Surrogate-model predictions

We ran ML-r²SCAN+rVV10 on TaSe₃(001) [P2₁/m]/ScPt(110) [Pm3̄m] and found that its work of separation W_sep is 1.6 J/m2.
We ran ML-r²SCAN+rVV10 on R-3c InF3(0001) on R-3c FeBO3(0001) and found that its work of separation W_sep is 0.64 J/m2.
We ran ML-r²SCAN+rVV10 on Yb(111) [Fm3̄m]/HfS₂(0001) [P3̄m1] (remark: this method failed a lab check: work of separation) and found that its work of separation W_sep is 1.8 J/m2.
We ran ML-r²SCAN+rVV10 on Immm Nb3B4(001) on P63/mcm Ti5Si3(10-11) and found that its work of separation W_sep is 4.68 J/m2.
We ran ML-r²SCAN+rVV10 on P-31c Ti6O(0001) on Fd-3m YIr2(111) and found that its work of separation W_sep is 4.33 J/m2.
We ran ML-r²SCAN+rVV10 on PrPt₂(110) [Fd3̄m]/LaAlO₃(112̄0) [R3̄c] (remark: this method failed a lab check: work of separation) and found that its work of separation W_sep is 2.05 J/m2.
When CaAg(001) [Cmcm]/PtCoO₂(0001) [R3̄m] is calculated with ML-r²SCAN+rVV10, the work of separation W_sep is 3.87 J/m2.
When V(110) on SnO2(101) (rutile structure) is calculated with ML-r²SCAN+rVV10 (remark: this method failed a lab check: a work of adhesion's change between two substrates), the work of separation W_sep is 5.3 J/m2.